Machine-learning estimates for known or invented materials:

crystal, space group, theory, smallest intraband plasma frequency [eV]
Cu2PtS4, Imma, ML-r2SCAN, 1.69
Li5Cu14Se10, #12, ML-r2SCAN, 0.55
Ag2InAl, #123, ML-r2SCAN, 7.60
Zr2Mo3Zn, #166, ML-r2SCAN, 3.96
Ni6Ga3Sn2B2, R-3m, ML-r2SCAN, 3.68
Hf8Bi4Sb2PN, #71, ML-r2SCAN, 1.67
AgIrSi2, Cm, ML-r2SCAN, 2.70
LaHg11Au, #12, ML-r2SCAN, 3.94